Estimates, from a fitted model

# ML-estimated energy gap [electron volts]
CdCu2GeTe2As2: 0.72
BrO4TbW: 3.34
Mg7B4Se13: 2.79
Ba0.048Ca0.252Sr0.3Pb0.4MoO4: 3.50
Ce0.99Pr0.01Fe4P12: 0.12
Cu2CdGeS1.64Se2.36: 1.61
LiIn0.47Ga0.53Te2: 1.82
Bi7O5Cl11: 3.19
SrRb2SiSe4: 3.12
Rb4Sn0.99Ge0.01O4: 3.40
K2FeH6: 2.72
La3Pb2Sc3Se11: 1.11
Bi2S0.6O2.4 (R-3m): 1.90
InP0.8Sb0.2: 0.91
Ga2S2.4Se0.6: 2.89
Zn2Fe2Si4O13 (P21/m): 2.84